BaGa4O7 (No. 15), at 300 K / ML-DFT-r2SCAN / lattice thermal conductivity κ_l in the absence of isotopic disorder: 4.6 W/(m·K)
BaGeS4Zn (No. 23) / ML-r²SCAN+rVV10 / average lattice thermal conductivity κ_L at 300 K without isotope scattering (Boltzmann transport equation, r2SCAN): 2.85 W/(m·K)